Values estimated by a neural network for materials that may not exist (not first-principles results):

Calculations on a dilute Rh impurity in W [No. 223] with ML-r2SCAN yield a heat of solution ΔH_sol from the pure element of 0.0 eV.

Calculations on monoclinic Pd5B2 (11-1) on top of olivine-type BeAl2O4 (100) with ML-r²SCAN+rVV10 with HSE06 band edges (remark: this method failed a lab check) yield an Ec − EF at the interface of 5.2 eV.